formula  symmetry  case  functional  remark  result
Ba3MgAu  P21/m  -  ML-r²SCAN  -  plasma frequency 1.8 eV
SnAg2GeS4  Pmn21, no. 31  Cl incorporated on the S sublattice  ML-HSE06  further charges may be stable  transition level above valence band (+1/0) 1.5 eV
Cu3ZrSe4 (copper zirconium selenide)  Amm2, no. 38  (110) face  ML-r²SCAN+D4  -  surface energy 0.4 J/m²
magnesium orthotellurate  R-3, no. 148  -  ML-r²SCAN  -  bulk modulus 141 GPa
Au4Rh5Pt4RuCa  I4/mmm, no. 139  -  ML-r²SCAN  -  formation energy -0.1 eV per atom
Zn3YLiSrF12  Cc, no. 9  -  ML-r²SCAN  -  shear modulus 28 GPa
Cu7AlSi16 (copper aluminum silicide)  P4/mmm, no. 123  (118) face  ML-GGA-PBEsol  -  surface energy 1.1 J/m²
Y5IrSe4 (yttrium iridium selenide)  I4/mmm, no. 139  -  ML-r²SCAN  -  formation energy -1.8 eV per atom